Rough figures, taken from calculations and perturbed at random.

For Te at the P position neighboring a vacant P site in GaP (remark: Te_P–v_P can rearrange into a lower defect), the metastable (0/1+) charge transition level below the CBM expected from approximate HSE is 1.59 eV.
System: P at the Si position neighboring a vacant Hf site in hafnon (HfSiO₄) (remark: P_Si–v_Hf can rearrange into a lower defect); functional: approximate HSE; metastable (1-/0) charge transition level below the CBM: about 5.69 eV.
For the metastable (6+/7+) charge transition level below the CBM for N at the O position neighboring S at the O position in monoclinic HfO₂ (P2₁/c, No. 14) (remark: N_O–S_O(+7) has rearranged away from the named sites; N_O–S_O(+7) may not be converged; a level of N_O–S_O may be missing), the approximate HSE value is 3.08 eV.
Method: approximate HSE; property: metastable (1-/0) charge transition level below the CBM; structure: N at the S position neighboring P at the S position in molybdenite (MoS₂) (P6₃/mmc, No. 194); value: about 0.82 eV.
[approximate HSE] The metastable (2-/1-) charge transition level below the CBM for a vacant O site in zircon-type HfSiO₄ is 0.6 eV.
The value we adopt for the approximate HSE metastable (3+/4+) charge transition level below the CBM of N at the O position in hexagonal La₂O₃ (remark: N_O(+4) may not be converged; N_O(+3) may not be converged) is 3.68 eV.
Checked the approximate HSE metastable (2+/3+) charge transition level below the CBM for Al at the Sn position neighboring N at the O position in rutile SnO₂ (remark: Al_Sn–N_O(+3) has rearranged away from the named sites) and got about 0.12 eV.
In the approximate HSE description of C at the O position in ordered Hf₀.₅Zr₀.₅O₂ (Pc, No. 7, an ordered alloy), the metastable (2-/1-) charge transition level below the CBM is 2.99 eV.
Result for As at the Si position neighboring C at the Si position in α-quartz SiO₂ (P3₂21, No. 154) (remark: the host may rearrange around As_Si–C_Si(-1)), approximate HSE level, metastable (1-/0) charge transition level below the CBM: 4.50 eV.
With exchange and correlation described by approximate HSE, the metastable (1-/0) charge transition level below the CBM for C on O's site next to Zr on Hf's site in monoclinic HfO2 (P21/c) is about 3.12 eV.
The approximate HSE functional places the metastable (0/1+) charge transition level below the CBM for O at the N position neighboring Y at the Al position in AlN at about 0.7 eV.
Within approximate HSE, the metastable (2-/1-) charge transition level below the CBM for Hf on La's site next to Si on La's site in hexagonal La2O3 (P-3m1) (remark: Hf_La–Si_La(-2) has rearranged away from the named sites; the host may rearrange around Hf_La–Si_La(-2)) comes to about 0.7 eV.
Method: approximate HSE; property: metastable (2-/1-) charge transition level below the CBM; structure: Ga at the Al position neighboring Ti at the Al position in α-Al₂O₃; value: about 0.1 eV.
